Surrogate-model predictions

ML-estimated HSE06 predicts that a Ga_Sc substitution next to a N atom occupying an O site in cubic Sc2O3 (space group Ia-3) (remark: shallow levels aren't counted) has a +4/+3 level, VBM-referenced of 1.12 eV.
ML-estimated HSE06 gives the 1NN complex of substitutional Y on the La site with Mg at a site normally held by La in hexagonal La2O3 (remark: shallow levels aren't counted) a transition level for +1/-1 relative to the VBM of 0.82 eV.
ML-estimated HSE06 predicts that iron in place of one silicon atom paired with tellurium replacing a silicon atom in diamond cubic Si (space group Fd-3m) (remark: shallow levels aren't counted) has a transition level above valence band (+1/0) of 0.94 eV.
ML-HSE06 predicts that K on Al's site next to interstitial H in 2H-AlN (remark: shallow levels aren't counted) has a transition level above valence band (0/-1) of 1.39 eV.
ML-estimated HSE06 predicts that interstitial Ni and Si occupying one Ti site on neighbouring sites in anatase TiO2 (remark: shallow levels aren't counted) has a +1/0 level relative to the VBM of 3.29 eV.
ML-estimated HSE06 predicts that aluminum at a silicon site paired with a scandium atom occupying a silicon site in zircon-type HfSiO4 (remark: shallow levels aren't counted) has a transition level for +2/+1 relative to the VBM of 0.12 eV.
ML-estimated HSE06 predicts that the Be_Al-Ni_i complex in θ-Al2O3 (remark: shallow levels aren't counted) has a ε(0/-1) referenced to the valence band edge of 4.43 eV.
ML-predicted HSE06 predicts that a nearest-neighbor pair of interstitial Co and substitutional Re on the In sublattice in bixbyite In2O3 (remark: shallow levels aren't counted) has a +2/+1 level relative to the VBM of 2.24 eV.
estimated HSE06 predicts that Cu occupying one W site and the Cl-on-Se substitution on neighbouring sites in 2H-WSe2 (space group P63/mmc) (remark: shallow levels aren't counted) has a transition level above valence band (0/-1) of 0.46 eV.
ML-HSE06 gives Lu on the Ga sublattice paired with one Ga atom in an interstitial position at nearest-neighbour distance in hexagonal GaN (remark: shallow levels aren't counted) a transition level above valence band (+3/+1) of 2.31 eV.
ML-estimated HSE gives Sn on Si's site next to interstitial vanadium (V, which isn't a vacancy) in zinc-blende SiGe (space group F-43m) (an ordered alloy) (remark: shallow levels aren't counted) a (+/0) CTL above the VBM of 0.89 eV.
surrogate HSE06 predicts that a single Zn vacancy with the K_In substitutional defect as its nearest neighbour in InGaZnO4 (space group P2/m) (an ordered alloy) (remark: shallow levels aren't counted) has a transition level above valence band (0/-1) of 1.19 eV.